- δ-UO3(110) covered by fcc Ag(100): ML-r²SCAN+rVV10 with HSE06 band edges (remark: this method failed a lab check) Schottky barrier to the valence band 2.14 eV
- Ir3Sn2Zn2 (space group C2/m): ML-r2SCAN reflectance at a wavelength of 450 nm 41.9 %